To the reader: each result here is what a machine-learned model estimates the named functional would give, not a calculation or measurement. Some random noise has been added.

With ML-HSE06, the pairing energy (positive means attraction) for neutral pair from neutral constituents for a vacancy of S next to C on Mo's site in 2H-MoS2 (P63/mmc) is about 2.0 eV.
For the defect formed when an empty Mo lattice site captures an adsorbed Ti atom in monolayer MoSe2, the neutral-state binding energy expected from ML-HSE06 is 6.48 eV.
The association energy (neutral defects, positive means attraction) obtained with ML-HSE06 for a defect pair of a vacant oxygen site and an interstitial iron atom (Va_O–Feᵢ) in cuprite (Cu₂O) is 0.73 eV.
We report the ML-HSE06 binding energy (positive if they attract) (between neutral defects) for Cl on P's site next to Y on In's site in zinc-blende InP (F-43m) as about 0.8 eV.
[ML-HSE06] The binding energy (positive if bound) for neutral pair from neutral constituents for the Al-Sb pair (Al_Si–Sb_O) in alpha-quartz silica is 2.6 eV.
For monolayer MoS2 containing a single S adatom and N substituting for S as nearest neighbours, the ML-HSE06 pair dissociation energy (energy needed to split the neutral pair into isolated neutral defects) is 1.5 eV.
Going by ML-HSE06, the binding energy (positive if they attract) (between neutral defects) for the oxygen vacancy complexed with sodium in an interstitial position (V_O–Naᵢ) in α-quartz germanium dioxide (P3₁21, no. 152) should be about 2.27 eV.
If ML-HSE06 is used for N on P's site next to interstitial Zn in zinc-blende InP (F-43m), the resulting binding energy (positive if they attract) (between neutral defects) is 0.4 eV.
Result for the cobalt-selenium pair (Coᵢ–Se_O) in rutile (titania), ML-HSE06 level, complex binding energy (neutral defects, isolated defects minus complex): 0.22 eV.
The binding energy (positive if they attract) (between neutral defects) that ML-HSE06 assigns to the Fe-C pair (Fe_i–C_Ga) in gallium(III) phosphide is about 2.4 eV.
Checked the ML-HSE06 binding energy (neutral pair from neutral constituents, > 0 is attractive) for Ta on Sn's site next to interstitial Cu in alpha-SnO (P4/nmm) and got 1.08 eV.
Modelling monolayer WS2 containing a vacant W site and the Br-on-S substitution as nearest neighbours (remark: all defects neutral) with ML-HSE06, one finds that the defect-defect binding energy is 2.1 eV.
With ML-HSE06, the binding energy of the complex for neutral pair from neutral constituents (energy released on pairing) for the (Va(O)–Y(Al)) defect complex in θ-aluminum oxide is 0.24 eV.
Result for a pair made of oxygen-site sulfur and lithium at an interstitial site (S_O–Li_i) in cubic Y2O3, ML-HSE06 level, binding energy for neutral defects (> 0 is attractive): 0.5 eV.
With ML-HSE06, the E$_b$ (neutral pair from neutral constituents, energy cost of separating the pair) for a pair made of Fe on a lattice site and O on a lattice site in diamond (carbon) is 5.7 eV.
